crystal  symmetry  system  functional  remark  result
LiAu$_6$Sn$_9$  #156  -  ML-r2SCAN  -  shear modulus 16.3 GPa
a-SnO$_{0.428}$N$_{1.048}$  -  -  ML-r²SCAN+rVV10  a learned potential made the glass  formation energy -0.51 eV/atom
ordered Hg$_{0.5}$Cd$_{0.5}$Te  #26  -  ML-r²SCAN and r²SCAN+rVV10  -  static dielectric constant 14.8
amorphous 52.3HfO$_2$·27.3ZrO$_2$·13.6Sc$_2$O$_3$·6.8GeO$_2$  -  -  ML-r2SCAN  a learned potential made the glass  static dielectric constant 20.0
Pnma MoO3(100) on R-3m Sb(0001)  -  -  ML-r²SCAN+rVV10  this method failed a lab check  work of separation 0.37 J/m²
monolayer BiOI in contact with CoSi$_2$(110)  -  -  ML-r²SCAN+rVV10  -  unrelaxed work of separation 0.32 J/m²
TiGa$_3$ on InAlAs$_2$(110)  -  -  ML-r²SCAN with HSE06 band edges  this method failed a lab check  electron barrier 0.50 eV
NiGeO$_3$  #148  N-on-O substitution (NO)  ML-r²SCAN with HSE06 band edges  further charges may be stable  transition level above valence band (+1/0) 1.02 eV